A fitted model's guesses for possibly hypothetical materials (not first-principles results)

1. (101) ThZn2H16C12N8 surface in I-42m: ML-r²SCAN surface energy 0.2 J/m^2
2. (001) HfSn2TeS3 surface in Pnma: ML-r2SCAN+rVV10 valence band maximum below the vacuum level 5.1 eV
3. SrSnO3/LaAl0.5Sc0.5O3 on BaHf0.75Sn0.25O3(001): an ML model of a dielectric-dependent hybrid + SOC (remark: this method failed a lab check) ΔEc (second layer relative to the first layer) 2.6 eV
4. Mg5RhIn in P4/mmm: ML-r²SCAN plasma energy 5.6 eV
5. a-Ge23S73Te4: ML-r2SCAN+D3 (remark: a learned potential made the glass) formation energy E_f -0.1 eV/atom
6. Ag2ScInO4 in P-3m1, interstitial H: ML-r2SCAN with HSE06 band edges (remark: further charges may be stable) donor level (+/0) above Ev 2.1 eV
7. Th4Rh2B11 in R-3m: ML-r²SCAN E_f -0.7 eV/atom
8. C6H4AgN5 in P-1: ML-r²SCAN static dielectric constant ε0 4.8
9. SrSnO3/Pb0.5Sr0.5ZrO3 heterojunction, coherently strained to (001)-oriented Sr0.5Pb0.5HfO3: an ML model of a dielectric-dependent hybrid + SOC (remark: this method failed a lab check) ΔEv (first layer relative to the second layer) -1.4 eV
10. PdSe in bilayer form: ML-r2SCAN+rVV10 (remark: this method failed a lab check) work of separation 0.57 J/m^2
11. amorphous Zn21In5Te74: ML-r2SCAN+rVV10 (remark: a learned potential made the glass) material density 5.6 g/cm³
12. (30-1) AuCrSnTe5 surface in P21/m: ML-RPBE S adsorption energy (RPBE) 0.3 eV
13. CuF(OH) in bilayer form: ML-r2SCAN+rVV10 (remark: this method failed a lab check) work of separation 0.86 J/m^2
14. (102) BaSrTeF surface in P4/nmm: ML-r²SCAN surface energy 0.3 J/m^2
15. MgTe0.75Se0.25/CdTe heterojunction, coherently strained to (001)-oriented ZnTe: ML-HSE06 + SOC (remark: this method failed a lab check) ΔEv (first layer relative to the second layer) -0.9 eV
16. K4BN2Cl in Pmm2: ML-HSE predicted energy band gap 2.2 eV
17. pyrochlore Y2Ru2O7: ML-HSE predicted energy band gap 1.6 eV
18. Mg3Be11Te14 in P21/m, temperature: 300: ML-r2SCAN+rVV10 mean κ_lat at room temperature with no phonon–isotope scattering (r2SCAN phonon BTE) 7 W/(m·K)
19. (10-1) TiSrO3 surface in C2/c, from the bulk band edges: ML-r2SCAN+U valence band maximum below the vacuum level 7.0 eV
20. ScNb8 in I4/mmm: ML-r²SCAN plasma energy 5.4 eV
21. Be2GeON2 in P21: ML-r²SCAN predicted energy band gap 4.7 eV
22. TiFeCdAl in F-43m: ML-r²SCAN rigidity modulus 44 GPa
23. amorphous Ge34Te37S29: ML-HSE (remark: a learned potential made the glass) predicted Eg excluding tail states 1.6 eV
24. Cu in P63/mmc, dilute-limit Ba incorporation: ML-r²SCAN ΔH_sol (elemental solute reference) 4.1 eV